Estimates for ideal, clean interfaces

TiAl(001)/MgAu(110) / estimated r2SCAN+rVV10 / work of separation 3.01 J/m²
monoclinic MoO2(10-1)/LaInO3(110) / estimated r2SCAN+rVV10 (remark: this method failed a lab check: work of separation) / work of separation 1.3 J/m²
GeF2(011)/InGaSb2(100) [zincblende (110)] / estimated r2SCAN+rVV10 / work of separation 0.25 J/m²
Gd2BiO2(001)/Bi2SiO5(110) / estimated r2SCAN+rVV10 (remark: this method failed a lab check: work of separation) / work of separation 2.85 J/m²
P63/mmc V2AlC(0001) on Pm-3m CsCl(110) / estimated r2SCAN+rVV10 (remark: this method failed a lab check: work of separation) / work of separation 0.58 J/m²
P6/mmm FeSn(10-10) on Fm-3m K2Pt(111) / estimated r2SCAN+rVV10 (remark: this method failed a lab check: work of separation) / work of separation 1.21 J/m²
PdCoO2(01-12)/LaZn5(0001) / estimated r2SCAN+rVV10 / work of separation 2.47 J/m²
Pm-3n V3Ge(100) on I4/mcm V5Si3(100) / estimated r2SCAN+rVV10 / work of separation 5.02 J/m²
FePt(001)/SrTa2O6(100) / estimated r2SCAN+rVV10 (remark: this method failed a lab check: work of separation) / work of separation 1.42 J/m²
Fm-3m Cu(110) on Pna21 CdP2(100) / estimated r2SCAN+rVV10 (remark: this method failed a lab check: work of separation) / work of separation 1.69 J/m²
Pt2Si(101)/TiSi2(001) (Cmcm) / estimated r2SCAN+rVV10 / work of separation 2.9 J/m²
P63/mmc Re(0001) on I4/mcm CuAl2(101) / estimated r2SCAN+rVV10 / work of separation 3.96 J/m²